Neural-network predictions (not simulated directly).

formula & symmetry & case & functional & remark & result \\
\hline
MgSn2 & Fddd & - & ML-GGA-PBEsol & - & intrinsic resistivity at 300 K 19 μΩ·cm \\
Rh$_7$La$_2$O$_6$ & C2/m, No. 12 & neutral missing Rh atom ($\mathrm{V_{Rh}}$), Rh-rich regime & ML-r²SCAN & - & formation energy E$_f$ 0.1 eV \\
double-layer MnPO$_3$F & - & - & ML-r2SCAN+rVV10 & this method failed a lab check & work of separation 0.33 J m-2 \\
ZrIr$_2$/Si(001), with Al segregation & - & - & ML-r2SCAN with HSE06 band edges & this method failed a lab check & barrier height Φ$_{Bn}$ 0.5 eV \\